# A fitted model's guesses for materials that may not exist

[ML-r2SCAN+U and HSE06] InMoO4 (P21/c): total (electronic + ionic) dielectric constant = 28
[ML-HSEsol] AlSiTe (P21/c): total (electronic + ionic) dielectric constant = 9
[ML-DFT (r2SCAN)] RbSnF5 (P-1, no. 2): total (electronic + ionic) dielectric constant = 5.7
[ML-r2SCAN, with HSE06's ε∞] Gd8Te7Mo5O48 (P1): total (electronic + ionic) dielectric constant = 11
[ML-DFT (r2SCAN)] Lu7LaO12 (I212121): total (electronic + ionic) dielectric constant = 14
[ML-HSEsol] Rh2GeS5 (P-1): total (electronic + ionic) dielectric constant = 12
[ML-DFT (r2SCAN)] Cs2Ti4O9 (C2/m): total (electronic + ionic) dielectric constant = 18
[ML-r2SCAN and r2SCAN+rVV10] ZnBi2O4 (C2/m, no. 12): total (electronic + ionic) dielectric constant = 36
[ML-hybrid DFT (HSE06)] Li2ZrTeO6 (R3, no. 146): total (electronic + ionic) dielectric constant = 19
[ML-DFT (r2SCAN)] Fe2MgPdO6 (P2_1/c, no. 14): total (electronic + ionic) dielectric constant = 19
[ML-DFT (r2SCAN)] Al38VN39 (Cm, no. 8): total (electronic + ionic) dielectric constant = 9
[ML-r2SCAN and HSE06] CuAlCr4S8 (F-43m, no. 216): total (electronic + ionic) dielectric constant = 10